{"formula": "hexagonal SnTc₂Fe₃N₂", "sg": "P6̄m2, hexagonal", "case": "neutral N vacancy defect, under nitrogen-rich conditions", "xc": "ML-DFT-r2SCAN", "defect formation energy [eV]": 0.57}
{"formula": "rhombohedral RhCo₃Pu₈Se₄", "sg": "R3̄m, rhombohedral", "case": "neutral Pu vacancy defect, under plutonium-rich conditions", "xc": "ML-r2SCAN+rVV10", "defect formation energy [eV]": 2.55}
{"formula": "ZnAlPSe", "sg": "Pmn21", "case": "neutral Se vacancy, Se-rich", "xc": "ML-DFT-r2SCAN", "defect formation energy [eV]": 4.07}
{"formula": "PbHfO3", "sg": "Pm-3m", "case": "neutral O vacancy, O-rich", "xc": "ML-DFT-r2SCAN", "defect formation energy [eV]": 5.41}
{"formula": "cubic calcium gallate", "sg": "Fd3̄m, cubic", "case": "neutral O vacancy defect, under oxygen-rich conditions", "xc": "ML-DFT-r2SCAN", "defect formation energy [eV]": 5.22}
{"formula": "orthorhombic In₂Au₃Ca₂", "sg": "Cmcm, orthorhombic", "case": "neutral Ca vacancy defect, under calcium-rich conditions", "xc": "ML-DFT-r2SCAN", "defect formation energy [eV]": 2.58}
{"formula": "hexagonal Pt₃AgRbS₄", "sg": "P6/mmm, hexagonal", "case": "neutral Ag vacancy defect, under silver-rich conditions", "xc": "ML-r2SCAN+rVV10", "defect formation energy [eV]": 0.59}
{"formula": "Ba7Cu18Ag18Te22", "sg": "P3m1", "case": "neutral Ag vacancy, Ag-rich", "xc": "ML-r2SCAN+rVV10", "defect formation energy [eV]": -0.35}